Machine-learning estimates, not calculations

C2/m Pt3Si(10-1) on I-42d CuGaSe2(110) by ML-predicted r2SCAN+rVV10 (remark: this method failed a lab check: work of separation) → separation work 1.43 J m⁻²